{"formula": "non-crystalline 75.9SiO₂-21.5MgO-2.6Al₂O₃ (mol%)", "xc": "ML-DFT-r2SCAN", "remark": "a learned potential made the glass", "static dielectric constant": 5.11}
{"formula": "non-crystalline 58ZnO-24SiO₂-18WO₃ (mol%)", "xc": "ML-DFT-r2SCAN", "remark": "a learned potential made the glass", "static dielectric constant": 9.9}
{"formula": "non-crystalline 52.3HfO₂-16.3Al₂O₃-31.4SiO₂ (mol%)", "xc": "ML-DFT-r2SCAN", "remark": "a learned potential made the glass", "static dielectric constant": 11.0}
{"formula": "non-crystalline Si₀.₆₆Y₀.₂₅Al₀.₀₉O₁.₀₃₂N₀.₅₃₂", "xc": "ML-DFT-r2SCAN", "remark": "a learned potential made the glass", "static dielectric constant": 9.6}
{"formula": "non-crystalline Si₀.₇₆Al₀.₂₄O₁.₄₈₇N₀.₂₆₂", "xc": "ML-DFT-r2SCAN", "remark": "a learned potential made the glass", "static dielectric constant": 5.22}
{"formula": "non-crystalline 56.2Al₂O₃-21.9SiO₂-10.9BaO-10.9SrO (mol%)", "xc": "ML-DFT-r2SCAN", "remark": "a learned potential made the glass", "static dielectric constant": 8.4}
{"formula": "amorphous Ga79Mg14Zn7 oxide", "xc": "ML-DFT-r2SCAN", "remark": "a learned potential made the glass", "static dielectric constant": 11.1}
{"formula": "non-crystalline 51.4CaO-34.3SiO₂-14.3Al₂O₃ (mol%)", "xc": "ML-DFT-r2SCAN", "remark": "a learned potential made the glass", "static dielectric constant": 9.2}
{"formula": "amorphous Ag71Zn18Si11 oxide", "xc": "ML-DFT-r2SCAN", "remark": "a learned potential made the glass", "static dielectric constant": 14.9}
{"formula": "non-crystalline B₉Se₈₄Ag₇", "xc": "ML-DFT-r2SCAN", "remark": "a learned potential made the glass", "static dielectric constant": 12.1}
{"formula": "amorphous Hf48Zr35Ta17 oxide", "xc": "ML-DFT-r2SCAN", "remark": "a learned potential made the glass", "static dielectric constant": 20.9}
{"formula": "non-crystalline Si₈₃C₁₃O₄ (mass density 2.610 g cm⁻³)", "xc": "ML-DFT-r2SCAN", "remark": "a learned potential made the glass", "static dielectric constant": 18.2}
{"formula": "non-crystalline Si₀.₇₁B₀.₂₄Ti₀.₀₅O₁.₃₉₁N₀.₃₂₆", "xc": "ML-DFT-r2SCAN", "remark": "a learned potential made the glass", "static dielectric constant": 4.75}
{"formula": "non-crystalline 65ZrO₂-35SiO₂ (mol%)", "xc": "ML-DFT-r2SCAN", "remark": "a learned potential made the glass", "static dielectric constant": 14.5}
{"formula": "non-crystalline 51La₂O₃-44In₂O₃-5Ta₂O₅ (mol%)", "xc": "ML-DFT-r2SCAN", "remark": "a learned potential made the glass", "static dielectric constant": 21.5}
{"formula": "amorphous La45Se37Ga18 oxide", "xc": "ML-DFT-r2SCAN", "remark": "a learned potential made the glass", "static dielectric constant": 15.0}
{"formula": "amorphous Co72Ba19Ti9 oxide", "xc": "ML-DFT-r2SCAN", "remark": "a learned potential made the glass", "static dielectric constant": 14.1}
{"formula": "amorphous Al56B44 oxide", "xc": "ML-DFT-r2SCAN", "remark": "a learned potential made the glass", "static dielectric constant": 6.23}
{"formula": "non-crystalline 67HfO₂-22ZrO₂-11TiO₂ (mol%)", "xc": "ML-DFT-r2SCAN", "remark": "a learned potential made the glass", "static dielectric constant": 21.0}
{"formula": "non-crystalline Ge₄₈Te₁₈S₃₄", "xc": "ML-DFT-r2SCAN", "remark": "a learned potential made the glass", "static dielectric constant": 21.9}
{"formula": "amorphous Al54Hf46 oxynitride with 24% N", "xc": "ML-DFT-r2SCAN", "remark": "a learned potential made the glass", "static dielectric constant": 14.9}
{"formula": "amorphous Ta63Cr37 oxide", "xc": "ML-DFT-r2SCAN", "remark": "a learned potential made the glass", "static dielectric constant": 17.4}
{"formula": "non-crystalline B₅₆C₃₁N₇H₆ (mass density 2.366 g cm⁻³)", "xc": "ML-DFT-r2SCAN", "remark": "a learned potential made the glass", "static dielectric constant": 12.6}
{"formula": "non-crystalline 62SrO-18HfO₂-15SiO₂-5ZrO₂ (mol%)", "xc": "ML-DFT-r2SCAN", "remark": "a learned potential made the glass", "static dielectric constant": 13.2}